Surrogate-model predictions for possibly hypothetical materials (not simulated directly):

formula  symmetry  case  theory  remark  result
Hg0.5625Zn0.4375S0.9375Te0.0625/InP heterojunction, strained to InP (110)  -  -  ML-HSE06 + SOC  this method failed a lab check  electron barrier from the first layer into the second 0.62 eV
SiGe (Ge content 28.125%)/SiGe (Ge content 50%) heterojunction, strained to Si0.75Ge0.25 (001)  -  -  ML-HSE06 + SOC  this method failed a lab check  electron barrier from the first layer into the second 0.12 eV
Y3In3Ga16Sn2Pt2  Cmcm  -  ML-r2SCAN  -  predicted band gap 0.00 eV
La8InFe5  I-4  -  ML-r²SCAN+rVV10  -  plasma frequency 1.42 eV
cubic Mn (manganese)  Fm-3m, #225  dilute Ti impurity  ML-r2SCAN  -  heat of solution from its element -0.37 eV
RuAl on AlGaAs2(110)  -  -  ML-r²SCAN with HSE06 band edges  this method failed a lab check  electron barrier 0.93 eV
triclinic CdBa3Fr2AsAt7  P-1, #2  (3-10) slab  ML-r²SCAN+rVV10  -  surface energy 0.22 J/m²
ZrRh3 deposited on GaN (0001)  -  -  ML-r2SCAN  -  interface energy 1.26 J/m²